tetragonal ThFeCH (space group P4₂/mmc, #131) by ML-r2SCAN => C11 266 GPa
hexagonal DyCoPb (space group P6₃mc, #186) by ML-r2SCAN => C11 144 GPa
tetragonal BaPdPtBi₂ (space group I4/mmm, #139) by ML-r2SCAN+rVV10 => C11 112 GPa
tetragonal Hf₅GeP₂ (space group I4/mcm, #140) by ML-r2SCAN => C11 299 GPa
rhombohedral YCu₄ZnGa₂ (space group R3̄m, #166) by ML-r2SCAN => C11 191 GPa
monoclinic Y₄Tm₂Nb₉Sn₄Ge₈ (space group P2₁/c, #14) by ML-r2SCAN => C11 222 GPa
cubic LaPd₂Al₂₀ (space group Fd3̄m, #227) by ML-r2SCAN => C11 164 GPa
trigonal TiMo₃Ge₂C₂ (space group P3m1, #156) by ML-r2SCAN => C11 300 GPa